Predictions of a model fitted to DFT (not first-principles results).

Calculations on orthorhombic Rh2TaVY [Pmc21] with ML-r²SCAN yield an interband imaginary permittivity ε″ at 3 eV of 17.0. Calculations on monoclinic Mg8Ni2Pd [C2/m] with ML-r²SCAN yield an interband imaginary permittivity ε″ at 3 eV of 8.9. With ML-r²SCAN, we obtain for tetragonal Hf4Sb2Sn [I4/mcm] an interband imaginary permittivity ε″ at 3 eV of 12.9. Calculations on tetragonal Ga6LaPt [P4/mmm] with ML-r²SCAN yield an interband imaginary permittivity ε″ at 3 eV of 17.4. Calculations on Sc4Ru2CuIn [R-3m] with ML-r²SCAN yield an interband imaginary permittivity ε″ at 3 eV of 13.8. With ML-r²SCAN, we obtain for trigonal Ge4Ir5Te2Zn [P31m] an interband imaginary permittivity ε″ at 3 eV of 13.4. Calculations on orthorhombic AgAuGa2Sr [Imm2] with ML-r²SCAN yield an interband imaginary permittivity ε″ at 3 eV of 7.47. With ML-r²SCAN, we obtain for YZrPd2 [P4/mmm] an interband imaginary permittivity ε″ at 3 eV of 6.10. With ML-r²SCAN, we obtain for hexagonal Ga3Sn2Ti6Zn [P63mc] an interband imaginary permittivity ε″ at 3 eV of 13.4. Calculations on Y4Ag2AsGa [R-3m] with ML-r²SCAN yield an interband imaginary permittivity ε″ at 3 eV of 11.1. Calculations on tetragonal CoNbSr [P4/nmm] with ML-r²SCAN yield an interband imaginary permittivity ε″ at 3 eV of 14.0. Calculations on monoclinic Au10Ga10S3Se [P2/c] with ML-r²SCAN yield an interband imaginary permittivity ε″ at 3 eV of 12.8.